Values estimated by a neural network for real and hypothetical materials:

Compound & Symmetry & Functional & Atomization energy per atom with SOC [eV per atom] \\
\hline
Ag8AuTe6 & R-3 & ML-r2SCAN+rVV10 & 2.86 \\
NiGa3Cu2 & P4/mmm & ML-r²SCAN & 3.58 \\
AuRhY2 & P4/mmm & ML-r²SCAN & 5.15 \\
IrBa2H5 & P4/nmm & ML-r²SCAN & 3.49 \\
Sn3Hf5O & P63/mcm & ML-r²SCAN & 5.60 \\
IrSnSr3Ba3 & Imm2 & ML-r2SCAN+rVV10 & 3.09 \\
TmAgO2 & P21/m & ML-r2SCAN+rVV10 & 5.84 \\
Fe8Lu2BH & I-43m & ML-r²SCAN & 4.62 \\